Estimated by a model fitted to DFT

Crystal  Method  Remark  Result
Na(110) on Pt-ended PtCoO2(0001) (delafossite structure)  surrogate r2SCAN+rVV10  this method has passed no lab check, and failed one on pairs that react  interface separation energy 2.3 J/m2
cubic YPd$_3$(100)/cubic SrS(100)  surrogate r2SCAN+rVV10  this method failed a lab check: work of separation  work of separation per unit area 1.6 J/m2